These notes report only estimates from a machine-learned model of what the named methods would give, not calculations or measurements. Some random noise has been added.

We report the ML-estimated hybrid DFT (HSE06) pairing energy (neutral pair from neutral constituents, positive if bound) for a vacancy of As next to interstitial Ti in zinc-blende AlAs (F-43m) as 2.04 eV.
According to ML-estimated hybrid DFT (HSE06), the binding energy (neutral pair from neutral constituents, isolated defects minus complex) for the Ta–Hf complex (Taᵢ–Hfᵢ) in 3C-SiC equals about 3.1 eV.
With exchange and correlation described by ML-estimated hybrid DFT (HSE06), the E_b (neutral defects, energy cost of separating the pair) for La on Ga's site next to P on Ga's site in wurtzite GaN (P63mc) is about 1.3 eV.
Next is Sr_{Y}–C_{O} in cubic Y2O3, where ML-estimated hybrid DFT (HSE06) puts the binding energy (positive if they attract) (between neutral defects) at 1.39 eV.
Result for O on As's site next to interstitial Li in zinc-blende AlAs (F-43m), ML-estimated hybrid DFT (HSE06) level, binding energy (positive if they attract) (between neutral defects): about 0.36 eV.
The defect-pair binding energy obtained with ML-estimated hybrid DFT (HSE06) for an added vanadium atom on top of the layer in the first coordination shell of an adsorbed lithium atom in 1L WS2 (remark: all defects neutral) is 1.24 eV.
Using ML-estimated hybrid DFT (HSE06), we find that the E_b (neutral defects, positive if bound) for a defect pair of interstitial Cu and interstitial Nb in AlAs is 0.6 eV.
We consider a Li–Mo defect pair (Li_i–Mo_i) in CuAu-type In0.5Ga0.5As (an ordered alloy), for which the ML-estimated hybrid DFT (HSE06) complex binding energy (isolated defects minus complex) for neutral pair from neutral constituents is 0.4 eV.
The entry for Bi on O's site next to interstitial Ta in cubic Y2O3 (Ia-3) records the ML-estimated hybrid DFT (HSE06) binding energy of the complex for neutral pair from neutral constituents (> 0 is attractive) as about 3.5 eV.
The table lists the ML-estimated hybrid DFT (HSE06) binding energy (positive if they attract) (between neutral defects) for a pair made of F incorporated on the O sublattice and H incorporated on the O sublattice in cubic Y2O3 (Ia-3, No. 206) as 2.6 eV.
As for the Va$_\text{Ga}$–Ba$_\text{Ga}$ complex in gallium arsenide, the complex binding energy for neutral defects (positive = bound) with ML-estimated hybrid DFT (HSE06) comes out at 1.3 eV.
If you need the binding energy for neutral pair from neutral constituents (positive means attraction) for the Nbᵢ–Cl_N pair in Al1 N1, ML-estimated hybrid DFT (HSE06) gives 0.5 eV.
Applied to interstitial C next to interstitial O in bixbyite In2O3 (Ia-3), ML-estimated hybrid DFT (HSE06) gives the binding energy (positive if they attract) (between neutral defects) as about 3.7 eV.
